Calculated results with some random noise added

At the approximate HSE06 level, C on Si's site next to Sb on Si's site in SiGe, ordered as zinc blende (the real alloy is random) (remark: C_Si–Sb_Si(+1) can rearrange into a lower defect; C_Si(0) can rearrange into a lower defect) shows a binding energy of the neutral pair of -0.59 eV.
According to approximate HSE06, an O interstitial beside an O atom at an interstitial site in bixbyite Y2O3 (remark: O_i–O_i(-4) is lower with its parts further apart) has a binding energy with the Fermi level at the conduction band's bottom of -1.49 eV.